Ag2In2Te3S (space group No. 146)
functional: ML-r2SCAN+rVV10
lattice contribution to the thermal conductivity at 300 K (directional average, single isotope per element, r2SCAN + BTE): 0.81 W/mK

a-N52Nb18C30 (2.584 g/cm3)
functional: ML-r2SCAN+rVV10
remark: a learned potential made the glass
E_form: -0.51 eV atom⁻¹

CrAg electrode on amorphous SiO2
functional: ML-r²SCAN
remark: a learned potential made the glass; this method failed a lab check
metal gate effective work function: 3.93 eV

Pd3(TeO3)Br3 (space group P-1)
functional: ML-r²SCAN
compression modulus: 25.1 GPa

MgIn2SN4(010) slab (space group No. 31)
functional: an ML model of the study of adsorption in HSE06 (starting from r2SCAN+rVV10's structures)
ΔE_S* (HSE06): -0.13 eV

ThCr2Si2 (space group I4/mmm)
functional: ML-r²SCAN
heat of formation: -0.53 eV atom⁻¹

Ti2AlC/SiGe (110) interface
functional: ML-r2SCAN with HSE06 band edges
remark: this method failed a lab check
Schottky barrier height for electrons: 0.52 eV

Bi6MgO4(PO4)4 (space group P-1), at 300 K
functional: ML-r²SCAN
lattice contribution to thermal conductivity in the isotopically pure limit: 1.22 W/mK

Zn3TeSe2(010) slab (space group No. 9)
functional: ML-r²SCAN
IP: 5.75 eV

Sb (space group R-3m), dilute Mn solute
functional: ML-r2SCAN+rVV10
dissolution energy from the elemental solute: 0.63 eV

MgGeAsP (space group No. 24)
functional: ML-r2SCAN+rVV10
CBM effective mass: 0.36 m_e

CsAg2VS4 (space group No. 40), S self-interstitial (S_i)
functional: ML-HSE
remark: further charges may be stable
acceptor ionization energy (0/-1): 1.72 eV

YZrGe2(110) slab (space group No. 57)
functional: ML-r²SCAN
γ_surf: 1.25 J/m²

Li3AgGa (space group No. 1)
functional: ML-r²SCAN
predicted energy band gap: 0.00 eV

P-1 Ca2V2O7(101) on Fm-3m ZrO2(110)
functional: ML-r2SCAN+rVV10 with HSE06 band edges
Ev(film) - Ev(substrate): -0.77 eV

Ti3O (space group No. 51)
functional: ML-r²SCAN
electrical resistivity at 300 K: 51 μΩ·cm

HgxZn1−xTe (x = 0.625)/Hg0.375Cd0.625S0.3125Te0.6875 heterostructure, pseudomorphic on CdTe(110)
functional: ML-HSE06+SOC
remark: this method failed a lab check
Ec(second layer) - Ec(first layer): -0.11 eV

R-3m Ge4As2Te7(0001) on Fd-3m C(100)
functional: ML-r2SCAN+rVV10 with HSE06 band edges
Ev(film) - Ev(substrate): 1.32 eV

R-3m RbSmO2(10-14) on I-4 BAsO4(100)
functional: ML-r2SCAN+rVV10 with HSE06 band edges
remark: 4f levels left out
Ev(film) - Ev(substrate): 4.95 eV

C24H24RhN6O14S2 (space group P-1)
functional: ML-HSE
predicted energy band gap: 2.57 eV

Y17Bi6InO36 (space group No. 1)
functional: ML-r²SCAN
remark: without LO-TO splitting
maximum zone-center phonon frequency (no LO-TO splitting): 633 1/cm

MgTa on amorphous Al2O3 with 7 O/nm² between them
functional: ML-r²SCAN
remark: a learned potential made the glass
work of separation W_sep without relaxation: 2.43 J/m²

a-Ge21Si10Se51Te18
functional: ML-r2SCAN+rVV10
remark: a learned potential made the glass
density ρ: 4.25 g/cm³

cubic MgAl2O4 (110)/tetragonal ZrSiS (001) stack
functional: ML-r2SCAN+rVV10
remark: this method failed a lab check
work of separation: 0.74 J/m²